Estimates for ideal, clean interfaces

Within surrogate r2SCAN+rVV10, Zr₅Te₄(100) [I4/m] on top of ZrH₂(101) [I4/mmm] is found to have a work of separation per unit area of 0.73 J/m^2.
R-3m Bi4Te3(10-14) on R-3m TlBiTe2(0001) was studied in surrogate r2SCAN+rVV10, where its work of separation per unit area equals 0.4 J/m^2.